Machine-learning estimates, not calculations

1. TaN(10-10) (P-6m2)/ZrO₂(100) (P4₂/nmc): ML-predicted r2SCAN+rVV10 (remark: this method failed a lab check: work of separation) work of separation W_sep 1.28 J m⁻²
2. Fm-3m Pt(100) on C2/m Ni3Sn4(20-1): ML-predicted r2SCAN+rVV10 work of separation W_sep 3.62 J m⁻²
3. TaGe₂(0001) (P6₂22)/GeTe(111) (Fm-3m): ML-predicted r2SCAN+rVV10 (remark: this method failed a lab check: work of separation) work of separation W_sep 1.41 J m⁻²
4. IrGe₄(10-11) (P3₁21)/PdHg(101) (P4/mmm): ML-predicted r2SCAN+rVV10 work of separation W_sep 1.85 J m⁻²
5. P63/mmc Ti2AlN(0001) on R-3c InF3(10-14): ML-predicted r2SCAN+rVV10 (remark: this method failed a lab check: work of separation) work of separation W_sep 3.96 J m⁻²
6. P6/mmm YSi2(11-20) on P-3m1 CaMg2Sb2(0001): ML-predicted r2SCAN+rVV10 (remark: this method failed a lab check: work of separation) work of separation W_sep 0.92 J m⁻²
7. Ag(111) (Fm-3m)/LaSn₃(100) (Pm-3m): ML-predicted r2SCAN+rVV10 work of separation W_sep 1.55 J m⁻²
8. Hf₃Si₂(111) (P4/mbm)/TbVO₄(110) (I4₁/amd): ML-predicted r2SCAN+rVV10 (remark: this method failed a lab check: work of separation) work of separation W_sep 2.3 J m⁻²
9. RbSmO₂(10-11) (R-3m)/LaVO₄(010) (P2₁/c): ML-predicted r2SCAN+rVV10 work of separation W_sep 1 J m⁻²
10. C(0001) (P6₃/mmc)/CdSe(0001)A (P6₃mc): ML-predicted r2SCAN+rVV10 (remark: this method failed a lab check: work of separation) work of separation W_sep 0.19 J m⁻²
11. P4/nmm ZrS(001) on Immm RbO(013): ML-predicted r2SCAN+rVV10 (remark: this method failed a lab check: work of separation) work of separation W_sep 0.25 J m⁻²
12. YRh₂(100) (Fd-3m)/RbAlF₄(001) (P4/mbm): ML-predicted r2SCAN+rVV10 (remark: this method failed a lab check: work of separation) work of separation W_sep 0.45 J m⁻²